Properties predicted by machine learning for known or invented materials (not calculations):

compound  space group  functional  CB spin-splitting coefficient α [eV Å]
Ca2Cu(BO3)2  P63mc  ML-r²SCAN+SOC  0.0025
Rb2AgAuCl6  I4/mmm  ML-r²SCAN+SOC  0.0000
LiTlSnCl6  P-31c  ML-r²SCAN+SOC  0.0000
CsFeSb  P63mc  ML-r²SCAN+SOC  0.1669
LuAl2GaNiSeCl9  P21/c  ML-r²SCAN+SOC  0.0000
K2Cu2P2Se6  C2/m  ML-r²SCAN+SOC  0.0000
Mo2LaF6  P-3m1  ML-r²SCAN+SOC  0.0000
BaSr3Zr3Si2O14  P-1  ML-r²SCAN+SOC  0.0000
CaMg7Pd4O16  I-42d  ML-r²SCAN+SOC  0.0548
ThZr2GeO8  C2  ML-r²SCAN+SOC  0.0969
K2CeNb4W3O22  P21  ML-r²SCAN+SOC  0.1426
AgBiS  Pnma  ML-r²SCAN+SOC  0.0000
BaAg2Hg2O4  P4/nbm  ML-r²SCAN+SOC  0.0000
Ge6H8N4O6S2  C2/c  ML-r²SCAN+SOC  0.0000
Sr2TeSe  Pmc21  ML-r²SCAN+SOC  0.0824
C26H28CdV4O8  P-1  ML-r²SCAN+SOC  0.0000
MgFe2Br2Cl6  P-3  ML-r²SCAN+SOC  0.0000
ZnAl2Po4  I-4  ML-r²SCAN+SOC  0.4633
Tl4ZrS4  C2  ML-r²SCAN+SOC  0.4701
Ba2Sr4Mg3W3O18  P-1  ML-r²SCAN+SOC  0.0000
CaMgSnO4  Imma  ML-r²SCAN+SOC  0.0000
Ga2(MoO3)3  P21/c  ML-r²SCAN+SOC  0.0000
C16H18Br2N2Zn  P21/m  ML-r²SCAN+SOC  0.0000
Mg3Al4ZnP4Se4  Cc  ML-r²SCAN+SOC  0.0595
Ag2IrCl2F16  Cmc21  ML-r²SCAN+SOC  0.0900
Ba2Cu2Te3  C2/m  ML-r²SCAN+SOC  0.0000
Cs4NaLi7Sb4S16  P-1  ML-r²SCAN+SOC  0.0000
SiTe2AuSe2  P21  ML-r²SCAN+SOC  0.3635
LiNb2TlRe2S2O19  P-1  ML-r²SCAN+SOC  0.0000
SrAu2F8  Pnnm  ML-r²SCAN+SOC  0.0000
Mg3TcH7  P63/mmc  ML-r²SCAN+SOC  0.0000
C11H14O3S2  P21  ML-r²SCAN+SOC  0.0280